1. melt-quenched amorphous Hf-Si-La-O (cation ratio Hf:Si:La = 63:25:12): ML-r²SCAN (remark: a learned potential made the glass) static dielectric constant 15.0
2. amorphous Mo79Sr21 oxynitride with 29% N: ML-r²SCAN (remark: a learned potential made the glass) static dielectric constant 16.5
3. amorphous Si94Mg6 oxynitride with 7% N: ML-r²SCAN (remark: a learned potential made the glass) static dielectric constant 4.41
4. melt-quenched amorphous Si-Zr-B-O (cation ratio Si:Zr:B = 52:31:17): ML-r²SCAN (remark: a learned potential made the glass) static dielectric constant 7.27
5. amorphous Hf63Y37 oxide: ML-r²SCAN (remark: a learned potential made the glass) static dielectric constant 19.3
6. melt-quenched amorphous Si-Nb-Ca-O (cation ratio Si:Nb:Ca = 70:19:11): ML-r²SCAN (remark: a learned potential made the glass) static dielectric constant 6.53
7. melt-quenched amorphous La-P-Ba-O (cation ratio La:P:Ba = 73:18:9): ML-r²SCAN (remark: a learned potential made the glass) static dielectric constant 20.8
8. amorphous Nb67Hf33 oxide: ML-r²SCAN (remark: a learned potential made the glass) static dielectric constant 20.6
9. amorphous Cu42B41Al17 oxynitride with 12% N: ML-r²SCAN (remark: a learned potential made the glass) static dielectric constant 8.0
10. amorphous Ga90Zn10 oxide: ML-r²SCAN (remark: a learned potential made the glass) static dielectric constant 11.3
11. amorphous C44Si37H19 at 2.503 g/cm³: ML-r²SCAN (remark: a learned potential made the glass) static dielectric constant 9.3
12. melt-quenched amorphous Ta-Si-Mg-O (cation ratio Ta:Si:Mg = 47:30:23): ML-r²SCAN (remark: a learned potential made the glass) static dielectric constant 11.1
13. melt-quenched amorphous Se-Ge-As-Te (14 at.% Ge, 11 at.% As and 3 at.% Te, balance Se): ML-r²SCAN (remark: a learned potential made the glass) static dielectric constant 9.1
14. amorphous Ba62B16Zr11Hf11 oxide: ML-r²SCAN (remark: a learned potential made the glass) static dielectric constant 15.2
15. melt-quenched amorphous Ta-Te-Ge-Sb (37 at.% Te, 14 at.% Ge and 6 at.% Sb, balance Ta): ML-r²SCAN (remark: a learned potential made the glass) static dielectric constant 20.6
16. melt-quenched amorphous Zr-Bi-Hf-O (cation ratio Zr:Bi:Hf = 47:29:24): ML-r²SCAN (remark: a learned potential made the glass) static dielectric constant 24.0